# Output of a DFT surrogate

formula & space group & functional & bulk modulus [GPa] \\
\hline
La$_{2}$NiSb & Pnma, orthorhombic & ML-r²SCAN & 57 \\
PbNiCo(PO$_{4}$)$_{2}$ & P$\bar{1}$, triclinic & ML-r²SCAN+U & 92 \\
La$_{4}$YMo$_{4}$N$_{8}$ & P1, triclinic & ML-r²SCAN+rVV10 & 178 \\
U4Ga33Fe8Tc14 & I4/mmm & ML-r²SCAN & 146 \\